Estimated by a model fitted to DFT

{"formula": "rutile TiO2", "case": "single N interstitial next to W on the Ti sublattice", "xc": "ML-predicted HSE06", "remark": "shallow levels aren't counted", "transition level above valence band (+3/+2) [eV]": 1.77}
{"formula": "crystalline InGaZnO4, with Ga and Zn ordered in rows", "case": "1NN complex of Ba occupying one Ga site with P on the In sublattice", "xc": "ML-estimated HSE06", "remark": "shallow levels aren't counted", "transition level for +2/+1 relative to the VBM [eV]": 0.76}